These calculated values have been blurred a little, so none is exact

Within approximate HSE06, a single N atom replacing O and In on the Ga sublattice on neighbouring sites in beta-Ga2O3 in C2/m is found to have a ε(+1/0) above the valence band maximum of 1.8 eV.
A nearest-neighbor pair of interstitial O and an extra, interstitial N atom in 4H-SiC in P63mc was studied in approximate HSE06 (remark: N_i–O_i can rearrange into a lower defect; at or just beyond a band edge in HSE06), where its -1/-3 charge-state transition energy above the VBM equals 2.89 eV.
Within approximate HSE06, a H_i interstitial beside substitutional aluminum on the titanium sublattice in tetragonal SrTiO3 (remark: sensitive to the host's soft mode; the perfect host can distort, which the reference lacks) is found to have a +1/0 thermodynamic level (from VBM) of 0.53 eV.
Within approximate HSE06, a S_O substitution in monoclinic HfO2 is found to have a +4/+2 charge-state transition energy above the VBM of 1.84 eV.
Within approximate HSE06, the Sn_Ge-V_Ge complex in diamond-cubic Ge is found to have a -1/-2 charge-state transition energy above the VBM of 0.21 eV.
The first-neighbour pair formed by the V_Mg defect and the N_O substitutional defect in rock-salt MgO was studied in approximate HSE06 (remark: N_O–v_Mg(+5) may not be converged; N_O–v_Mg(+3) can rearrange into a lower defect; N_O–v_Mg can rearrange into a lower defect), where its transition level above valence band (+5/+3) equals 0.76 eV.
Sc occupying one Zr site and the Si-on-Zr substitution side by side in monoclinic ZrO2 was studied in approximate HSE06 (remark: some electrons of Sc_Zr–Si_Zr(-2) may be the host's own), where its location of ε(-1/-2) above the valence band edge equals 4.24 eV.
Within approximate HSE06, a V_Hf vacancy paired with a missing O atom in Hf0.5Zr0.5O2 in hafnia's polar orthorhombic form, with Hf and Zr in alternate (001) planes (remark: v_Hf–v_O(-4) may not be converged; v_Hf–v_O(-6) may not be converged) is found to have an energy of the -4/-6 transition above the valence band top of 5.44 eV.
A sulfur atom occupying a phosphorus site next to a vacant phosphorus site in zinc-blende GaP in F-43m was studied in approximate HSE06 (remark: the host may rearrange around S_P–v_P(0); S_P–v_P can rearrange into a lower defect), where its +2/0 ionization level above the VBM equals 1.02 eV.
Within approximate HSE06, the first-neighbour pair formed by Zn substituting for Ga and substitutional Sc on the Ga site in hexagonal GaN is found to have a transition level above valence band (0/-1) of 0.9 eV.
Mg at a site normally held by Si with substitutional Mg on the Si site as its nearest neighbour in α-quartz SiO2 was studied in approximate HSE06 (remark: Mg_Si–Mg_Si(-3) may not be converged; Mg_Si–Mg_Si(-4) may not be converged; Mg_Si–Mg_Si can rearrange into a lower defect), where its -3/-4 level relative to the VBM equals 4.93 eV.
A single O vacancy with a single Ge atom replacing La as its nearest neighbour in hexagonal La2O3 was studied in approximate HSE06, where its position of the -1/-3 level above the VBM equals 4.38 eV.
N on O's site next to Zr on Sc's site in cubic Sc2O3 in Ia-3 was studied in approximate HSE06, where its transition level for +1/0 relative to the VBM equals 1.98 eV.
Li at a site normally held by Zn immediately neighbouring Mg on the Zn sublattice in wurtzite ZnO in P63mc was studied in approximate HSE06, where its transition level above valence band (0/-1) equals 0.42 eV.
Within approximate HSE06, a complex of a Si_Al substitution and the oxygen vacancy in alpha-Al2O3 (remark: Si_Al–v_O can rearrange into a lower defect) is found to have a thermodynamic charge transition level (-1/-2) from the valence band of 7.14 eV.
Within approximate HSE06, substitutional Al on the Si sublattice in β-Si3N4 in P63/m is found to have a thermodynamic charge transition level (0/-1) from the valence band of 0.45 eV.
N on O's site next to a vacancy of O in rhombohedral perovskite LaAlO3 was studied in approximate HSE06 (remark: N_O–v_O(+5) may not be converged), where its +5/+3 charge-state transition energy above the VBM equals 1.17 eV.
The B_Al substitutional defect in the first coordination shell of substitutional Si on the Al site in wurtzite AlN was studied in approximate HSE06, where its energy of the 0/-1 transition above the valence band top equals 5.31 eV.
Within approximate HSE06, the Mg_In-P_In pair in zinc-blende InP in F-43m is found to have a +1/0 level relative to the VBM of 1.12 eV.